Estimated by a model fitted to DFT

Within ML-r2SCAN+rVV10, Y2S3(10-1) [P21/m]/BaZnOS(010) [Cmcm] is found to have an ideal work of separation (W_sep) of 0.87 J m-2.
Within ML-r2SCAN+rVV10, a film of Ca(001) on LiTaO3(11−20) (remark: this method failed a lab check: a work of adhesion's change between two substrates) is found to have a separation work of 1.59 J m-2.